Estimates, from a fitted model

# ML-estimated thermal conductivity [W/(m K)]
YbP₂Sn₂: 11.9
Zn₀.₈₄Be₀.₁₆Se: 4.67
Hf₀.₉Sn₀.₁O₂: 4.51
SmSiP: 11.5
ScBS3: 5.4
TiNF: 7.3
Al2Co4O7: 6.3
KGaTe₂ [No. 33]: 1.28
TmLiO₂: 5.2
TaSnFe: 10.4
YOScSe₂: 2.10
NaCr₀.₉₇Sn₀.₀₃Se₂: 2.07
Al₅Te₁₂Sc₂Ag₃: 0.80
GeC: 536
Cs0.95Na0.05I: 0.75
CaPtSb: 20.6
ZnTe₀.₈₃S₀.₁₇ [No. 216]: 3.90
SrGa₂GeSe₆: 0.70
Ga₅Te₃As₃: 3.73
CoOZr [No. 216]: 13.3
CuAuCl₂O: 1.38
KGaS₂: 2.77
K₃P₅O₁₄: 1.85
C₀.₉₈N₀.₀₂: 457